| Compound | Space group | Case | Method | Remark | ε(0/+) − E_v [eV] |
|---|---|---|---|---|---|
| RbScF4 | #36 | Rb_i center | ML-HSE | further charges may be stable | 8.1 |
| Zn2WO4 | C2/c | V on W's site | ML-r2SCAN with HSE06 band edges | further charges may be stable | 0.1 |
| Cu2MgSiTe3S | #8 | Co_Mg center | ML-HSE | further charges may be stable | 0.0 |
| AgIn2AsS2 | I-4m2 | Te on S's site | ML-r2SCAN+rVV10 with HSE06 band edges | further charges may be stable | 0.1 |
| Lu2WO6 | #13 | H_i center | ML-DD-RSH-CAM | further charges may be stable | 4.4 |
| Rb2K2HgP2 | #164 | v_Hg center | ML-HSE | further charges may be stable | 0.8 |
| AgZnInSe3 | #8 | In_Zn center | ML-r2SCAN+rVV10 with HSE06 band edges | further charges may be stable | 0.9 |
| ordered Hg0.25Cd0.75Te | #121 | Zr_Hg center | ML-r2SCAN+rVV10 with HSE06 band edges | further charges may be stable | 1.1 |
| MgSiAsP | #24 | v_As center | ML-HSE | further charges may be stable | 0.8 |
| Ba3Al4O9 | #2 | Rh_Al center | ML-HSE | further charges may be stable | 1.7 |
| ilmenite-type calcium tin oxide | - | Cr_Sn center | ML-HSE | further charges may be stable | 1.4 |
| CuVO3 | #148 | Y_O center | ML-HSE | further charges may be stable | 0.9 |